Values estimated by a neural network for materials that may not exist:

[ML-DFT-HSE06] (100) Ga2BeTe4 surface in I-4, from the bulk band edges: VBM depth below vacuum = 5.75 eV
[ML-r2SCAN+U] Pb2SiC4 in Amm2, at 300 K: lattice thermal conductivity κ_pure of isotopically pure material = 19.0 W/m-K
[an ML model of a learned potential] glassy Si8As22Te54Se16: ρ = 4.94 g cm⁻³
[ML-DFT-r2SCAN] TaMn3 in P3m1: bulk elastic modulus = 106 GPa
[ML-r2SCAN with HSE06's shift] glassy 24.5B2O3·44.9ZnO·11.6Al2O3·19TiO2 (remark: a learned potential made the glass; this method failed a lab check): predicted optical band gap (Tauc) = 4.37 eV
[ML-r2SCAN+D4] BeScLiP2 in P3m1: shear modulus = 65 GPa
[ML-r2SCAN+rVV10] amorphous B74Ge17Sn9 oxide (remark: a learned potential made the glass): modulus of elasticity = 34.7 GPa
[ML-DFT-r2SCAN] GaAu2Ag3 in Pmm2: bulk elastic modulus = 113 GPa
[ML-r2SCAN with HSE06's shift] amorphous Si44Sn21Al20Sr15 oxynitride with 64% N (remark: a learned potential made the glass; this method failed a lab check): predicted optical band gap (Tauc) = 3.35 eV
[ML-r2SCAN+rVV10] La4GeP2S in P2/m: predicted energy band gap = 0.00 eV
[ML-r2SCAN+rVV10] Pbcn V2C(110) on P42/mnm SnO2(110) (remark: this method failed a lab check): work of separation W_sep = 3.96 J/m2
[an ML model of a dielectric-dependent hybrid with spin–orbit coupling] CaSn0.75Zr0.25O3/SrHfO3 interface (substrate: SrZr0.75Ge0.25O3(001)) (remark: this method failed a lab check): CBO (second layer relative to the first layer) = 1.10 eV
[ML-r2SCAN+U+rVV10] CoH4MnBr3 in P63: hole effective mass mp* = 3.3 mₑ
[ML-r2SCAN+D3] glassy Ga3Ge18Si14Te17Se48 (remark: a learned potential made the glass): predicted Eg excluding tail states = 1.51 eV
[ML-DFT-r2SCAN] Hf in P63/mmc, dilute As solute: ΔH_sol (elemental solute reference) = -0.75 eV
[ML-DFT-r2SCAN] solid solution of manganese in tungsten at a temperature of 600 K: ΔG_seg at grain boundaries = -0.65 eV
[ML-DFT-r2SCAN] NpScCa2N4 in P2/m: hole effective mass mp* = 1.94 mₑ
[ML-HSE06 with spin–orbit coupling] In0.1875Ga0.8125As0.6875Sb0.3125/Al0.5Ga0.5As0.25Sb0.75 interface (substrate: In0.25Al0.75As(001)) (remark: this method failed a lab check): VBO (first layer relative to the second layer) = -0.15 eV
[ML-r2SCAN+rVV10 with HSE06 band edges] hexagonal Lu(0001) contact on orthorhombic Si2N2O(110) (remark: this method failed a lab check): n-type Schottky barrier = 2.90 eV
[ML-r2SCAN+rVV10] Cd4NaSbP2 in R-3m: Drude plasma energy ħΩ_p = 1.08 eV
[ML-DFT-r2SCAN] Rb4Ag4BrF15 in Pmn21: εs = 6.32
[ML-r2SCAN+rVV10] Bi (bismuth) in Fm-3m, (100) surface: workfunction = 4.15 eV
[ML-r2SCAN+U+rVV10] CrNi5O12 in C2/m, at 300 K: lattice thermal conductivity κ_pure of isotopically pure material = 95 W/m-K
[ML-DFT-r2SCAN] SnNi10Co3Ga3 in Pm: predicted energy band gap = 0.00 eV
[ML-DFT-PBEsol] Sr3Ga4Si2 in C2/m: predicted energy band gap = 0.00 eV
[ML-r2SCAN+rVV10] hexagonal Re(0001) deposited on cubic IrP3(110) (remark: this method failed a lab check): work of separation W_sep = 3.59 J/m2
[ML-r2SCAN with HSE06 band edges] YScO3 (yttrium scandate) in P63/mmc, Ni at the Y position (Ni_Y) (remark: further charges may be stable): (-1/0) level relative to the valence band maximum = 1.33 eV
[ML-DFT-r2SCAN] Al3RhY4 in Pmm2: E_f = -0.56 eV atom⁻¹
[ML-HSE06 with spin–orbit coupling] Ga0.3125In0.6875P/ZnS0.625Se0.1875Te0.1875 interface (substrate: GaAs(110)) (remark: this method failed a lab check): CBO (second layer relative to the first layer) = 0.10 eV
[ML-DFT-r2SCAN] CaCu4Al8 in I4/mmm, (114) surface: surface formation energy = 1.19 J/m2
[ML-DFT-r2SCAN] amorphous Sn49Ga36Sb15 oxide (remark: a learned potential made the glass): ε(0) = 13.7
[ML-DFT-r2SCAN] Y12Ti5GePt4 in P4/mmm: predicted energy band gap = 0.00 eV